Output of a DFT surrogate for known or invented materials.

Calculations on the interface of BaTiO₃ with Ba₀.₅Pb₀.₅Sn₀.₂₅Ti₀.₇₅O₃ grown on BaZr₀.₅Sn₀.₅O₃(001) with an ML model of a dielectric-dependent hybrid with spin–orbit coupling (remark: this method failed a lab check) yield a band offset CBM(second layer) − CBM(first layer) of -0.02 eV.

Calculations on the interface of BaSnO₃ with SrZrₓTi₁₋ₓO₃ (x = 0.25) grown on YLuO₃(001) with an ML model of a dielectric-dependent hybrid with spin–orbit coupling (remark: this method failed a lab check) yield a band offset CBM(second layer) − CBM(first layer) of 0.91 eV.

Calculations on the interface of KNbO₃ with BaₓCa₁₋ₓTiO₃ (x = 0.5) grown on GdScO₃(001) with an ML model of a dielectric-dependent hybrid with spin–orbit coupling (remark: this method failed a lab check) yield a band offset CBM(second layer) − CBM(first layer) of 0.57 eV.

With an ML model of a dielectric-dependent hybrid with spin–orbit coupling, we obtain for the interface of PbTiO₃ with Sr₀.₅Pb₀.₅Zr₀.₅Ti₀.₅O₃ grown on Ba₀.₅Sr₀.₅TiO₃(001) (remark: this method failed a lab check) a band offset CBM(second layer) − CBM(first layer) of 0.79 eV.

Calculations on the interface of β-AlGaO₃ with β-(LuₓY₁₋ₓ)₂O₃ (x = 0.375) grown on β-Al₀.₇₅Ga₁.₂₅O₃(2̄01) with an ML model of a dielectric-dependent hybrid with spin–orbit coupling (remark: this method failed a lab check) yield a band offset CBM(second layer) − CBM(first layer) of 1.15 eV.

With an ML model of a dielectric-dependent hybrid with spin–orbit coupling, we obtain for PbZr0.5Ti0.5O3/SrZr0.5Sn0.5O3 on PbSn0.75Ti0.25O3(001) (remark: this method failed a lab check) a band offset CBM(second layer) − CBM(first layer) of 2.08 eV.

With an ML model of a dielectric-dependent hybrid with spin–orbit coupling, we obtain for the interface of β-Ga₂O₃ with β-AlGaO₃ grown on β-Al₀.₂₅In₀.₂₅Ga₁.₅O₃(001) (remark: this method failed a lab check) a band offset CBM(second layer) − CBM(first layer) of 0.87 eV.

With an ML model of a dielectric-dependent hybrid with spin–orbit coupling, we obtain for the interface of CaHfO₃ with SrSnO₃ grown on PbHf₀.₂₅Ti₀.₇₅O₃(001) (remark: this method failed a lab check) a band offset CBM(second layer) − CBM(first layer) of -2.60 eV.

Calculations on the interface of PbHfₓSn₁₋ₓO₃ (x = 0.75) with KSbO₃ grown on NdGaO₃(001) with an ML model of a dielectric-dependent hybrid with spin–orbit coupling (remark: this method failed a lab check) yield a band offset CBM(second layer) − CBM(first layer) of -2.74 eV.

With an ML model of a dielectric-dependent hybrid with spin–orbit coupling, we obtain for the interface of β-Al₀.₂₅In₀.₂₅Ga₁.₅O₃ with β-(AlₓGa₁₋ₓ)₂O₃ (x = 0.75) grown on β-Al₁.₂₅In₀.₂₅Ga₀.₅O₃(001) (remark: this method failed a lab check) a band offset CBM(second layer) − CBM(first layer) of 1.34 eV.

With an ML model of a dielectric-dependent hybrid with spin–orbit coupling, we obtain for the interface of BaₓSr₁₋ₓTiO₃ (x = 0.5) with BaZrₓSn₁₋ₓO₃ (x = 0.5) grown on BaHf₀.₅Sn₀.₅O₃(001) (remark: this method failed a lab check) a band offset CBM(second layer) − CBM(first layer) of 2.66 eV.

Calculations on the interface of β-Al₁.₅In₀.₂₅Ga₀.₂₅O₃ with β-Al₁.₂₅In₀.₅Ga₀.₂₅O₃ grown on β-Ga₂O₃(001) with an ML model of a dielectric-dependent hybrid with spin–orbit coupling (remark: this method failed a lab check) yield a band offset CBM(second layer) − CBM(first layer) of -0.43 eV.